Formula  Symmetry  Method  Predicted band-gap energy [eV]
Li4PtHfO6  C2  an ML model of an optimally tuned hybrid with spin-orbit coupling  4.9
Cr3BO6  Pnma  ML-HSE06 hybrid DFT  4.3